Machine-learning estimates, not calculations

| crystal | functional | remark | work of separation [J m-2] |
|---|---|---|---|
| cubic zirconium dodecaboride (111) on a fluorite-type nickel disilicide (111) substrate | estimated r²SCAN+rVV10 | - | 2.79 |
| Fd-3m NdMg2(111) on Pm-3n Nb3Pt(111) | estimated r²SCAN+rVV10 | - | 3.17 |
| orthorhombic palladium monogermanide (111) on a 1T-PdTe2(0001) substrate | estimated r²SCAN+rVV10 | - | 1.32 |
| orthorhombic barium germanate (001) on a hexagonal magnesium telluride (10-10) substrate | estimated r²SCAN+rVV10 | - | 0.69 |
| Fm-3m Au(111) on R-3 BiI3(01-12) | estimated r²SCAN+rVV10 | this method failed a lab check: work of separation | 0.57 |
| rhombohedral KYS2(10-14) on a tetragonal Ba3TiS5(001) substrate | estimated r²SCAN+rVV10 | - | 0.72 |
| orthorhombic nickel germanide (001) on a bcc sodium(110) substrate | estimated r²SCAN+rVV10 | - | 1.33 |
| cubic iron(100) on a tetragonal lanthanum oxyfluoride (100) substrate | estimated r²SCAN+rVV10 | this method failed a lab check: work of separation | 0.75 |
| aluminum(001)–indium tantalate (−111) interface | estimated r²SCAN+rVV10 | this method failed a lab check: a work of adhesion's change between two substrates | 1.53 |
| orthorhombic cobalt monoboride (001) on a tetragonal thallium tetrafluoroaluminate (001) substrate | estimated r²SCAN+rVV10 | this method failed a lab check: work of separation | 0.6 |
| tetragonal dimolybdenum boride (001) on a tetragonal strontium molybdate (001) substrate | estimated r²SCAN+rVV10 | this method failed a lab check: work of separation | 1.75 |
| cubic BaNbO3(100) on an olivine-type beryllium aluminate (010) substrate | estimated r²SCAN+rVV10 | this method failed a lab check: work of separation | 1.45 |
| trigonal platinum diselenide (0001) on a hexagonal tungsten disulfide (0001) substrate | estimated r²SCAN+rVV10 | this method failed a lab check: work of separation | 0.31 |
| lithium(110)–beryllium aluminate (100) interface | estimated r²SCAN+rVV10 | this method failed a lab check: a work of adhesion's change between two substrates | 2.08 |
| anti-Ruddlesden-Popper Ca4P2O(001) on a trigonal BaMg2P2(0001) substrate | estimated r²SCAN+rVV10 | - | 0.91 |
| cubic Cu3Au(100) on an orthorhombic dicobalt silicide (001) substrate | estimated r²SCAN+rVV10 | - | 3.43 |
| hexagonal zinc(10-10) on a cubic cadmium telluride (100) substrate | estimated r²SCAN+rVV10 | this method failed a lab check: work of separation | 0.53 |
| Fd-3m ZnGa2O4(100) on Fd-3m C(100) | estimated r²SCAN+rVV10 | - | 3.8 |
| cubic germanium telluride (100) on a cubic ruthenium monosilicide (100) substrate | estimated r²SCAN+rVV10 | - | 1.91 |
| orthorhombic BaPd(010) on a hexagonal vanadium phosphide (10-10) substrate | estimated r²SCAN+rVV10 | - | 1.23 |
| P-3m1 PtSe2(0001) on Fm-3m PbS(111) | estimated r²SCAN+rVV10 | this method failed a lab check: work of separation | 0.28 |
| Pnnm PtGe2(110) on P42/nmc ZrO2(001) | estimated r²SCAN+rVV10 | this method failed a lab check: work of separation | 0.55 |
| tetragonal zirconium monosulfide (001) on a rutile iridium oxide (110) substrate | estimated r²SCAN+rVV10 | - | 2.36 |
| rhombohedral nickel titanate (0001) on a hexagonal SrCuAs(0001) substrate | estimated r²SCAN+rVV10 | - | 2.09 |